Approximate values from a learned model for real and hypothetical materials (not calculations).

compound	symmetry	functional	result
Al₂Ca₂S₅	Imma, #74	ML-HSE06 hybrid DFT	predicted E_gap 2.47 eV
Br₂ClRh	Fddd, #70	ML-HSE06 hybrid DFT	predicted E_gap 2.52 eV
Ga₂InN₃	Cmc2₁, #36	ML-r2SCANh	static εr 10.6
AuNiTa₆	Pm3̄, #200	ML-r2SCAN meta-GGA	bulk modulus B0 218 GPa